* CaSn0.5Ti0.5O3–K0.5Na0.5Ta0.75Nb0.25O3 heterointerface (substrate: KTaO3(001)): an ML model of a dielectric-dependent hybrid with spin–orbit coupling (remark: this method failed a lab check) conduction band discontinuity ΔE_c (positive if higher in the second layer) -1.17 eV
* yttrium scandate–SrHf0.25Ge0.75O3 heterointerface (substrate: AgSbO3(001)): an ML model of a dielectric-dependent hybrid with spin–orbit coupling (remark: this method failed a lab check) conduction band discontinuity ΔE_c (positive if higher in the second layer) -2.16 eV
* PbHf0.25Sn0.75O3–Ba0.5Pb0.5HfO3 heterointerface (substrate: PbHf0.75Ti0.25O3(001)): an ML model of a dielectric-dependent hybrid with spin–orbit coupling (remark: this method failed a lab check) conduction band discontinuity ΔE_c (positive if higher in the second layer) 0.69 eV
* β-Al1.5In0.25Ga0.25O3–β-AlIn0.25Ga0.75O3 heterointerface (substrate: β-Al1.5Ga0.5O3(−201)): an ML model of a dielectric-dependent hybrid with spin–orbit coupling (remark: this method failed a lab check) conduction band discontinuity ΔE_c (positive if higher in the second layer) -0.38 eV